Formula	Symmetry	Functional	D(E$_F$) [per eV per atom]
BIr18Si	P-1	ML-r²SCAN	0.91